Learned estimates of DFT results for possibly hypothetical materials:

ML-DFT-r2SCAN run on Hf3Rh5 contact to InAlAs2(110) finished: interface energy E_int = 0.76 J/m2
ML-DFT-r2SCAN run on samarium cobalt silicide SmCoSi3 in I4mm, (001) slab finished: work function = 3.91 eV
ML-DFT-r2SCAN run on barium radium fluoride BaRa2F6 in P-31m, (10-11) slab, from the bulk band edges finished: ionization potential (IP) = 7.45 eV
ML-DFT-r2SCAN run on lithium magnesium titanium oxide Li2Mg3Ti6O16 in P21 finished: G = 70 GPa
ML-DFT-HSE06 run on SrGa2Si2O8 in C2/c, interstitial oxygen (remark: further charges may be stable) finished: charge-state transition level (0/+1) referenced to the VBM = 1.42 eV
ML-r2SCAN+U run on Zn11Fe3HS2O14 in Pnma finished: hole effective mass mp* = 6.0 mₑ
ML-DFT-r2SCAN run on copper nickel palladium oxide Cu3NiPd2O6 in Pmna finished: K0 = 173 GPa
ML-r2SCAN+rVV10 run on non-crystalline Sn0.33Ag0.26Sb0.41 (remark: a learned potential made the glass) finished: ΔE_form = 0.16 eV atom⁻¹